# Surrogate-model predictions for possibly hypothetical materials (not first-principles results)

- BiAlV2O8 in No. 164: ML-r²SCAN shifted to the HSE06 gap long-wavelength Δn 0.082